Values estimated by a neural network for possibly hypothetical materials (not calculations):

amorphous SiO2/HfO2 stack with an oxide layer whose cations are 50% neodymium and 50% tungsten
functional: ML-r2SCAN meta-GGA
remark: a learned potential made the glass; this method failed a lab check; the HfO2 is largely crystalline
Vt shift: -0.352 V